CrNiWO7 (11-20) surface (P3c1, trigonal), from the bulk band edges by ML-r2SCAN+U → ionization potential 8.3 eV
interface of Ga0.4375In0.5625As with Al0.8125In0.1875As, (001) orientation, at the in-plane lattice constant of AlSb by ML-HSE06 + spin-orbit coupling (remark: this method failed a lab check) → electron barrier from the first layer into the second 0.8 eV